Estimated by a model fitted to DFT

According to ML-estimated HSE06, a Se-for-O substitution adjacent to a Sn-for-Hf substitution in m-HfO2 (remark: shallow levels aren't counted) has a (0/−2) transition level below the conduction band of 1.14 eV.
According to surrogate r2SCAN, V_Si-mediated In_Si diffusion in 3C-CSi (charge state -2) has a migration barrier of 4.13 eV.